# Values estimated by a neural network for materials that may not exist (not simulated directly)

| crystal | symmetry | case | functional | remark | result |
|---|---|---|---|---|---|
| melt-quenched amorphous 85.7MgO-14.3Ta$_2$O$_5$ (mol%) | - | - | ML-r2SCAN meta-GGA | a learned potential made the glass | static dielectric constant 14 |
| junction between InSb and Ga$_{0.6875}$Al$_{0.3125}$N, strained to GaN (0001) | - | - | ML-HSE06 + spin-orbit coupling | this method failed a lab check | electron barrier from the first layer into the second 0.9 eV |
| orthorhombic MgBeS$_2$ (magnesium beryllium sulfide) | Pna2$_1$, #33 | S-on-Mg antisite | ML-r²SCAN with HSE06 band edges | further charges may be stable | transition level above valence band (+1/0) 1.1 eV |
| monoclinic Fe$_2$In$_3$CrSb$_4$O$_{18}$(011) slab | Pc, #7 | - | ML-r²SCAN+U | - | ionization potential 5.8 eV |
| Bi3CdInSe7 | P63 | - | ML-r2SCAN meta-GGA | without LO-TO splitting | highest zone-center phonon 209 cm-1 |
| melt-quenched amorphous 35.1Nb$_2$O$_5$-40.5GeO$_2$-24.3ZrO$_2$ (mol%) | - | - | ML-r²SCAN+rVV10 | a learned potential made the glass | Young's modulus 70 GPa |
| orthorhombic Pb$_5$KI$_3$Br$_2$F$_6$ | Cmcm, #63 | - | ML-r2SCAN meta-GGA | - | hole mass 1.2 m_e |
| junction between In$_{0.25}$Ga$_{0.75}$As$_{0.6875}$Sb$_{0.3125}$ and Hg$_{0.6875}$Mg$_{0.3125}$S$_{0.6875}$Se$_{0.3125}$, strained to GaSb (001) | - | - | ML-HSE06 + spin-orbit coupling | this method failed a lab check | hole barrier from the first layer into the second 1.0 eV |
| orthorhombic Ag$_3$AsS$_4$ | Pmn2$_1$, #31 | missing Ag atom, optimal growth conditions for forming the defect | ML-r²SCAN with HSE06 band edges | further charges may be stable | formation energy with Fermi level in mid gap 0.3 eV |
| triclinic Bi$_2$PdHfSe$_6$ (bismuth palladium hafnium selenide) | P$\bar{1}$, #2 | - | ML-r²SCAN+rVV10 | - | shear modulus 17 GPa |
| monoclinic YOF | P2$_1$/c, #14 | Y-site Fe | ML-HSE06 hybrid DFT | further charges may be stable | transition level above valence band (0/-1) 3.0 eV |
| Al0.5Ga0.5Sb/GaAs0.25Sb0.75 on Al0.8125Ga0.1875Sb(001) | - | - | ML-HSE06 + spin-orbit coupling | this method failed a lab check | electron barrier from the first layer into the second -0.7 eV |
| hexagonal Ti$_2$PSe$_2$ | P6$_3$/mmc, #194 | - | ML-HSE06 hybrid DFT | - | predicted band gap 0.0 eV |
| amorphous SiO2/HfO2 with an oxide layer of 50% B and 50% V | - | - | ML-r2SCAN meta-GGA | a learned potential made the glass; this method failed a lab check; the HfO2 is largely crystalline | threshold shift -0.19 V |
| rhombohedral CsCoO$_2$ (cesium cobalt oxide) | R$\bar{3}$m, #166 | - | ML-r²SCAN+U | - | electronic permittivity 5.3 |
| hexagonal CuAg$_3$ intermetallic | P6$_3$/mmc, #194 | (0001)-oriented surface | an ML model of the study of adsorption in HSE06 (starting from r²SCAN's structures) | - | adsorption energy of OH by HSE06 0.6 eV |
| amorphous Ge39Se44As17 | - | - | ML-r²SCAN+rVV10 | a learned potential made the glass | formation energy -0.1 eV/atom |
| cubic Ce$_3$BiPu intermetallic | Pm$\bar{3}$m, #221 | Pu$_{\mathrm{i}}$ diffusion, path: the easiest | ML-r²SCAN+rVV10 on a learned potential's paths | - | migration barrier 0.5 eV |
| 1L SnS on a Pt$_3$Sn(111) electrode | - | - | ML-r²SCAN+rVV10 | - | unrelaxed work of separation 1.7 J/m² |
| PbPa2O6 | P-31m | Si on Pa's site, in the growth that favours it most | ML-r²SCAN+rVV10 with HSE06 band edges | further charges may be stable | formation energy with Fermi level in mid gap 1.9 eV |
| orthorhombic Te$_3$Pt$_3$Mg$_2$ | Cmcm, #63 | - | ML-r2SCAN meta-GGA | - | plasma frequency 3.1 eV |
| post-aragonite BaCO$_3$ | - | O-site Cl | ML-HSE06 hybrid DFT | further charges may be stable | transition level above valence band (0/-1) 3.8 eV |
| Zr2Re7Ru14 | C2221 | neutral Ru vacancy, Ru-rich | ML-DFT (PBEsol) | - | formation energy 2.2 eV |
| monoclinic Ca$_2$Ag$_6$Sn intermetallic | C2/m, #12 | (20$\bar{1}$)-oriented surface | ML-r2SCAN meta-GGA | - | adsorption energy of O by r2SCAN -0.7 eV |
| Os in Pt at 600 K | - | - | ML-r2SCAN meta-GGA | - | free energy of segregation to grain boundaries 0.0 eV |
| cubic AgNi$_4$Se$_8$ (silver nickel selenide) | F$\bar{4}$3m, #216 | (100)-oriented surface | ML-RPBE | - | adsorption energy of H by RPBE 0.2 eV |
| two-layer La$_2$GeI$_2$ slab | - | - | ML-r²SCAN+rVV10 | this method failed a lab check | work of separation 0.20 J/m² |
| I41/a HfGeO4(112) on P63/mmc WSe2(0001) | - | - | ML-r²SCAN+rVV10 | this method failed a lab check | work of separation 0.3 J/m² |
| junction between β-Ga$_2$O$_3$ and β-AlGaO$_3$, strained to β-Al$_{1.25}$Ga$_{0.75}$O$_3$ (001) | - | - | an ML model of a dielectric-dependent hybrid + spin-orbit coupling | this method failed a lab check | hole barrier from the first layer into the second 0.1 eV |
| monoclinic Ru$_2$Ag$_3$Zn$_4$Mg$_6$Ba$_{15}$(11$\bar{1}$) slab | C2, #5 | - | ML-r2SCAN meta-GGA | - | surface energy 0.4 J/m2 |
| Mg3CoO4 | Cmmm | - | ML-HSE06 hybrid DFT | - | predicted band gap 4.5 eV |
| (Cs,Ce)O$_x$-inserted amorphous SiO$_2$/HfO$_2$ (inserted cations: 75% Cs, 25% Ce) | - | - | ML-r2SCAN meta-GGA | a learned potential made the glass; this method failed a lab check; the HfO2 is largely crystalline | threshold shift -1.64 V |